Q: What does an ML model of a dielectric-dependent hybrid + SOC give for β-Al1.5In0.5O3/β-Al0.75Ga1.25O3 on β-Al0.5In0.5GaO3(001) (remark: this method failed a lab check)?
A: The conduction band lineup (second layer measured from the first layer) is -0.28 eV.

Task: estimate the ML-r2SCAN result for Al₆ZnOs₄Ge [P2].
Answer: shear modulus of elasticity 125 GPa

Task: estimate the ML-r2SCAN+rVV10 result for hexagonal NaO (101̄0)/hexagonal La₁₀Si₈O₃ (101̄0) (remark: this method failed a lab check).
Answer: work of separation 2.72 J m⁻²

Q: What does ML-r2SCAN give for the (010) surface of CuSi [Immm]?
A: The r2SCAN-calculated fluorine adsorption energy ΔE_F is -1.06 eV.

Q: What does ML-HSE06 + SOC give for Hg0.375Cd0.4375Mg0.1875S0.5625Se0.25Te0.1875/Hg0.125Zn0.625Cd0.25S0.1875Te0.8125 on ZnTe(001) (remark: this method failed a lab check)?
A: The conduction band lineup (second layer measured from the first layer) is 0.78 eV.

Q: What does an ML model of a dielectric-dependent hybrid + SOC give for the interface of PbSnO₃ with La₀.₅Bi₀.₅In₀.₅Y₀.₅O₃ grown on KTaO₃(001) (remark: this method failed a lab check)?
A: The conduction band lineup (second layer measured from the first layer) is 1.35 eV.

Task: estimate the ML-r2SCAN result for amorphous Si52Sc24Sr18Ti6 oxynitride with 14% N (remark: a learned potential made the glass).
Answer: predicted Eg including tail states 3.07 eV

Task: estimate the ML-r2SCAN result for the V_Au[0] defect in Ba₃ScInGe₃Au₆S₁₄ [R3m] (μ_Au at the Au-rich limit).
Answer: formation energy 0.70 eV

Task: estimate the ML-r2SCAN+rVV10 result for a (1 1̄ 0)-oriented C₂₀H₁₃N₃S surface [P1̄] (from the bulk band edges).
Answer: E_vac − E_VBM 5.21 eV

Task: estimate the ML-r2SCAN result for a (0 1 0)-oriented Zr₁₅NbIn₃Sb₃Mo₂ surface [C2/m].
Answer: surface energy σ 1.63 J m⁻²

Task: estimate the ML-HSE06 result for YSi₂SbO₈ [P1̄].
Answer: predicted E_gap 5.05 eV

Q: What does an ML model of a dielectric-dependent hybrid + SOC give for the interface of SrSnO₃ with K₀.₅Ag₀.₅NbO₃ grown on SrTiO₃(001) (remark: this method failed a lab check)?
A: The valence band lineup (first layer measured from the second layer) is -1.17 eV.

Q: What does an ML model of a dielectric-dependent hybrid + SOC give for the interface of β-AlGaO₃ with β-Al₁.₅In₀.₂₅Ga₀.₂₅O₃ grown on β-AlGaO₃(2̄01) (remark: this method failed a lab check)?
A: The valence band lineup (first layer measured from the second layer) is -0.10 eV.

Q: What does ML-r2SCAN+rVV10 give for cubic HfN (100)/trigonal SrZn₂As₂ (0001) (remark: this method failed a lab check)?
A: The work of separation is 1.44 J m⁻².

Q: What does ML-r2SCAN give for a (1 0 1)-oriented CdAg₂SiS₄ surface [I4̄2m]?
A: The surface energy σ is 0.39 J m⁻².

Q: What does ML-r2SCAN give for a film of YNi₃ on GaN (101̄0)?
A: The γ_int is 0.67 J m⁻².

Q: What does ML-r2SCAN give for MgLi₇Si₈O₇N₉ [P1] (remark: without LO-TO splitting)?
A: The top zone-centre optical mode is 1060 cm-1.

Task: estimate the ML-r2SCAN result for InSc₃Se₆ [Pnnm].
Answer: compression modulus 66 GPa

Q: What does ML-r2SCAN with HSE06 band edges give for a film of TiSb₂ on InGaAs₂ (110) (remark: this method failed a lab check)?
A: The ΦBn is -0.09 eV.

Q: What does ML-r2SCAN+rVV10 give for Sr5Ca10As9 [P6/mmm]?
A: The predicted E_gap is 0.00 eV.

Q: What does ML-r2SCAN give for Bi₈Pa₃NpS₂₄ [I4/mmm]?
A: The predicted E_gap is 0.62 eV.

Task: estimate the ML-r2SCAN result for copper containing dissolved indium at 500 kelvin.
Answer: free energy change per solute atom on segregation from the bulk to grain boundaries -0.56 eV

Task: estimate the ML-r2SCAN+rVV10 result for single-layer MoSe₂ contacted by ZrSiTe.
Answer: unrelaxed separation energy per unit area 0.29 J m⁻²

Q: What does ML-r2SCAN give for BiSnRh₂ [P2₁/c]?
A: The ωp is 2.86 eV.

Q: What does ML-r2SCAN give for amorphous Si83B9Te8 oxynitride with 55% N (remark: a learned potential made the glass)?
A: The static dielectric constant ε0 is 6.78.

Q: What does ML-r2SCAN+rVV10 with HSE06 band edges give for a hexagonal Ti (0001)/tetragonal CdSiAs₂ (110) stack (remark: this method failed a lab check)?
A: The ΦBn is 0.51 eV.

Task: estimate the ML-r2SCAN result for a (1 0 0)-oriented Ag₅RhSc₆ surface [Cmmm].
Answer: work function φ 3.61 eV

Task: estimate the ML-r2SCAN+rVV10 result for bcc V (110)/cubic Mg₂Sn (111) (remark: this method failed a lab check).
Answer: work of separation 2.05 J m⁻²

Task: estimate the ML-r2SCAN result for IrB₃O₆ [P6₃22].
Answer: r2SCAN electronic dielectric constant 4.11

Q: What does ML-r2SCAN give for amorphous Ta45Al30Pb19Te6 oxide (remark: a learned potential made the glass)?
A: The static dielectric constant ε0 is 15.3.

Q: What does ML-r2SCAN+rVV10 give for a dilute Ca solute in Sb [R-3m]?
A: The E_sol relative to the pure solute element is -1.09 eV.

Q: What does ML-PBEsol give for MgSc₃O [P6₃/mmc]?
A: The electrical resistivity at 300 K is 54 μΩ-cm.